Estimates for ideal, clean interfaces

1. cadmium selenide (110) [F-43m] on germanium telluride (100) [Fm-3m]: surrogate r²SCAN+rVV10 interface separation energy 0.51 J/m^2
2. niobium(110) on top of rutile-type magnesium fluoride (100): surrogate r²SCAN+rVV10 (remark: this method failed a lab check: a work of adhesion's change between two substrates) work of interfacial separation per unit area 0.65 J/m^2
3. Y<sub>2</sub>BiO<sub>2</sub>(001) [I4/mmm] on lanthanum scandate (100) [Pnma]: surrogate r²SCAN+rVV10 (remark: this method failed a lab check: work of separation) interface separation energy 1.39 J/m^2
4. YCo<sub>5</sub>(10-10) [P6/mmm] on zinc thioaluminate (100) [Fd-3m]: surrogate r²SCAN+rVV10 (remark: this method failed a lab check: work of separation) interface separation energy 1.89 J/m^2
5. copper germanide (001) [Pmmn] on lanthanum monosulfide (100) [Fm-3m]: surrogate r²SCAN+rVV10 interface separation energy 1.73 J/m^2
6. tungsten(110) [Pm-3n] on tantalum triselenide (001) [P2<sub>1</sub>/m]: surrogate r²SCAN+rVV10 interface separation energy 2.76 J/m^2
7. palladium monogermanide (111) [Pnma] on CoGa(111) [Pm-3m]: surrogate r²SCAN+rVV10 interface separation energy 3.48 J/m^2
8. Pm-3m MgAu(100) on Cmcm FeAl6(001): surrogate r²SCAN+rVV10 interface separation energy 2.48 J/m^2
9. ZrMo<sub>2</sub>(110) [Fd-3m] on lanthanum disilicate (011) [P2<sub>1</sub>/c]: surrogate r²SCAN+rVV10 (remark: this method failed a lab check: work of separation) interface separation energy 1.66 J/m^2
10. LiTl(111) [Pm-3m] on rhodium(111) [Fm-3m]: surrogate r²SCAN+rVV10 interface separation energy 2.66 J/m^2
11. samarium oxysulfide (0001) [P-3m1] on gallium selenide (0001) [P-6m2]: surrogate r²SCAN+rVV10 interface separation energy 0.43 J/m^2
12. Cmcm YGe3(001) on I-42d AgAlSe2(103): surrogate r²SCAN+rVV10 (remark: this method failed a lab check: work of separation) interface separation energy 1.05 J/m^2
13. I4/m Nb5Se4(100) on Fm-3m KBr(100): surrogate r²SCAN+rVV10 (remark: this method failed a lab check: work of separation) interface separation energy 0.12 J/m^2
14. SrTl(100) [Pm-3m] on cadmium sulfide (110) [F-43m]: surrogate r²SCAN+rVV10 (remark: this method failed a lab check: work of separation) interface separation energy 1.17 J/m^2
15. aluminum(001) on top of orthorhombic perovskite-type calcium titanate (001): surrogate r²SCAN+rVV10 (remark: this method failed a lab check: a work of adhesion's change between two substrates) work of interfacial separation per unit area 1.1 J/m^2
16. V<sub>2</sub>MoO<sub>8</sub>(010) [Cmm2] on CZTS(100) [I-4]: surrogate r²SCAN+rVV10 interface separation energy 0.32 J/m^2
17. copper(110) [Fm-3m] on titanium aluminide (001) [P4/mmm]: surrogate r²SCAN+rVV10 interface separation energy 4.09 J/m^2
18. molybdenum monocarbide (11-20) [P-6m2] on gallium fluoride (10-14) [R-3c]: surrogate r²SCAN+rVV10 (remark: this method failed a lab check: work of separation) interface separation energy 1.78 J/m^2
19. diplatinum silicide (101) [I4/mmm] on titanium aluminum carbide 312 (0001) [P6<sub>3</sub>/mmc]: surrogate r²SCAN+rVV10 interface separation energy 4.39 J/m^2
20. SrSi<sub>6</sub>N<sub>8</sub>(100) [Imm2] on AgCd<sub>2</sub>GaS<sub>4</sub>(100) [Pmn2<sub>1</sub>]: surrogate r²SCAN+rVV10 interface separation energy 1.81 J/m^2
21. Ti<sub>3</sub>B<sub>4</sub>(001) [Immm] on YAg(111) [Pm-3m]: surrogate r²SCAN+rVV10 interface separation energy 2.25 J/m^2
22. copper diselenide (010) [Pnnm] on diniobium carbide (100) [Pnma]: surrogate r²SCAN+rVV10 interface separation energy 3.72 J/m^2
23. YRh<sub>2</sub>(111) [Fd-3m] on titanium diselenide (0001) [P-3m1]: surrogate r²SCAN+rVV10 interface separation energy 2.2 J/m^2
24. molybdenum phosphide (10-10) [P-6m2] on barium titanate (100) [P4mm]: surrogate r²SCAN+rVV10 (remark: this method failed a lab check: work of separation) interface separation energy 1.15 J/m^2